Estimates, from a fitted model

# ML-estimated volume per atom [Å³]; ML-estimated highest phonon frequency [cm⁻¹]; ML-estimated total thermal conductivity [W/(m K)]; ML-estimated bulk modulus [GPa]; ML-estimated formation enthalpy per atom [eV/atom]
Hf3S4Cl | 19.9, 366, 6.4, 73, -1.8
PH8N4Br | 10.8, 3594, 1.78, 17.1, -0.37
Rb3InS3 | 33, 308, 0.87, 20.4, -1.3
Tb3NiGaO7 | 12.4, 730, 2.26, 164, -3.1
BaZrS2.85Se0.15 | 25, 418, 1.20, 72, -2.1
Be2Co3Se7H29Br7N7 | 13.9, 2640, 1.21, 18.5, -0.52
Hf0.97Zr0.03 | 22, 128, 23.8, 110, -0.07
lanthanum monofluoride (LaF) | 19.6, 227, 28.4, 77, -2.9
HfInRh | 18.5, 207, 9.1, 146, -0.72
CsEuZnTe3 | 37, 185, 0.80, 19.3, -1.3
Fe3NO7P | 11.6, 1328, 4.43, 122, -1.7
Sr2As2FeHO9 | 13.0, 1400, 1.93, 82, -2.1
Na2MgSe2 [#72] | 25, 276, 1.93, 30.6, -1.4
Tl4Eu | 28, 113, 19.7, 35.0, -0.29
Rb2MnH12W2O14 | 11.6, 2909, 1.12, 28.7, -1.5
HoNdO4 | 13.5, 767, 2.49, 158, -3.3
Si2AsH7O2 | 12.7, 2668, 2.03, 11.4, -0.64
Fe3V2C3S12 | 18.1, 973, 2.54, 42.4, -0.44
AlSbRh2 | 15.1, 311, 19.4, 173, -0.75
C7Cl6H5SbSe | 17.3, 2865, 1.61, 9.7, -0.17
TiZn3H6C6N9Cl7 | 16.2, 2988, 1.69, 12.4, -0.40
GaP0.97As0.03 | 20, 376, 45.4, 86, -0.52
H8BeGa2 | 12.5, 2411, 4.28, 9.9, 0.03
YbGe3Al7 | 19.0, 353, 16.3, 73, -0.25
CdTe2O2F10 | 15.0, 819, 1.29, 23.2, -2.0
BaCa3Fe2Sb2O12 | 12.3, 745, 3.50, 160, -2.5
EuTeO4 | 13.6, 746, 3.24, 107, -2.3
Ca2Eu2ZnPtO8 | 12.8, 656, 2.25, 140, -2.6
Sr2CoMgAl2Cl14 [#15] | 25, 429, 0.99, 23.5, -2.1
AlCaF7Mg | 12.0, 659, 3.66, 81, -4.0
Na2TeH4O6 | 10.5, 2440, 1.59, 37.6, -1.4
Ti2ZrO3 | 11.2, 577, 5.2, 201, -2.8